Estimates, from a fitted model

For each compound: ML-estimated atomic volume [Å³]; ML-estimated characteristic Debye temperature [kelvin]; ML-estimated coefficient of thermal conductivity [W/(m K)]; ML-estimated modulus of elasticity [GPa]; ML-estimated polycrystalline bulk modulus [gigapascals]
Pd<sub>5</sub>Yb = 17.01, 259, 34, 149, 150
F<sub>5</sub>H<sub>8</sub>O<sub>2</sub>V (Pnma, No. 62) = 8.84, 376, 1.6, 32.3, 25
GeNi<sub>23</sub>Sc<sub>6</sub> = 12.53, 429, 17, 202, 170
DyGeTa = 20.5, 258, 9, 144, 110
K<sub>3</sub>Mn<sub>8</sub>O<sub>27</sub>V = 14.61, 304, 1.9, 41.9, 30
BH<sub>2</sub>O<sub>7</sub>SYb = 10.36, 439, 3.2, 98, 67
Cd<sub>2</sub>Cu<sub>3</sub>F<sub>12</sub>Rb<sub>2</sub> = 14.44, 298, 1.6, 63, 48
Ga<sub>2</sub>Rh<sub>3</sub>Y = 16.46, 401, 25, 214, 160
CdH<sub>3</sub>NaO<sub>4</sub>S (P2<sub>1</sub>/c, No. 14) = 11.58, 323, 1.1, 42.1, 34
Br<sub>6</sub>Os = 31.0, 111, 1.0, 15.4, 10
Ga<sub>12</sub>Ir<sub>7</sub> = 14.99, 300, 9, 174, 180
BaS<sub>6</sub>Sb<sub>2</sub>Sm (Pmc2<sub>1</sub>, No. 26) = 24.9, 233, 0.59, 53, 40
CrFeGe = 12.66, 385, 5.8, 161, 140
ZnSnH6 = 12.39, 278, 2.3, 32.4, 16
Al<sub>6</sub>H<sub>16</sub>N<sub>2</sub>O<sub>6</sub>P<sub>2</sub>Pb = 12.27, 354, 2.4, 37.7, 24
Zr2Ni0.4Sc0.6 = 21.9, 225, 3.6, 66, 90
In<sub>2</sub>K<sub>3</sub>LaO<sub>11</sub>P<sub>2</sub> = 14.30, 408, 1.9, 100, 79
GeH<sub>2</sub>IOSr = 20.4, 195, 0.9, 33.4, 22
Ag<sub>2</sub>Er<sub>6</sub>N<sub>5</sub>Ta<sub>2</sub> = 16.29, 320, 14, 200, 150
LaNi<sub>0.06</sub>Pd<sub>2.94</sub> = 18.33, 276, 45, 139, 120
NaTa6In2GaPt8 = 16.95, 247, 10, 196, 210
P21/c Si2O2Br2Cl = 24.9, 174, 1.6, 17.2, 11
Sr<sub>0.99</sub>Ca<sub>0.01</sub>HfO<sub>3</sub> = 13.59, 479, 4.7, 232, 160
C<sub>2</sub>Ca<sub>5</sub>N<sub>6</sub> = 15.32, 424, 5.8, 74, 77